ML-r²SCAN+rVV10 predicts that LiHC2O2 in P-1 has a shear modulus of 14.4 GPa.

ML-r²SCAN+rVV10 gives Y3NiO in Cm a shear modulus of 34.1 GPa.

ML-r²SCAN gives SeMnIrAl in F-43m a shear modulus of 26.7 GPa.

ML-r²SCAN gives KNaScInO4 in R3m a shear modulus of 61 GPa.

ML-r²SCAN gives Nb₂PtGeSb in C2/m a shear modulus of 60 GPa.

ML-r²SCAN gives Y₈Zn₂Ru in C2/m a shear modulus of 23.6 GPa.

ML-r²SCAN predicts that Tm₃Os in Pnma has a shear modulus of 34.1 GPa.

ML-r²SCAN gives Ca₆PdAu₅ in Cmmm a shear modulus of 23.2 GPa.

ML-PBEsol predicts that ErIr₂Zn in P4/mmm has a shear modulus of 74 GPa.

ML-r²SCAN+rVV10 gives Sc₂Bi₄Te₉ in P-3c1 a shear modulus of 17.4 GPa.

ML-r²SCAN gives PbTi(AsO₃)₂ in R-3 a shear modulus of 28.4 GPa.

ML-r²SCAN+U gives Ba₉Hf₆Mn₅BO₃₁ in P6₃mc a shear modulus of 78 GPa.

ML-r²SCAN+rVV10 gives Zr(TeO₃)₂ in P2₁/c a shear modulus of 23.2 GPa.

ML-r²SCAN gives TiCu₁₂SeO₁₆ in P2 a shear modulus of 46.1 GPa.

ML-r²SCAN predicts that BaScCu2Si4Ru2 in I-4m2 has a shear modulus of 58 GPa.

ML-r²SCAN gives U7As2Pt2O28 in Pca21 a shear modulus of 33.9 GPa.